# Machine-learning estimates for real and hypothetical materials

formula; functional; remark; density ρ [g/cm³]
Co71B15Al14 glass; ML-r2SCAN meta-GGA; a learned potential made the glass; 7.54
SiO2-Nb2O5-Al2O3 glass (molar ratio 76.5:11.7:11.7); ML-r2SCAN+rVV10; a learned potential made the glass; 2.71
Al2O3-HfO2-ZrO2-Y2O3 glass (molar ratio 30.6:40.3:20.8:8.3); ML-r2SCAN+rVV10; a learned potential made the glass; 5.93
amorphous Mo35Si33Al32 oxynitride with 17% N; ML-r2SCAN+rVV10; a learned potential made the glass; 3.76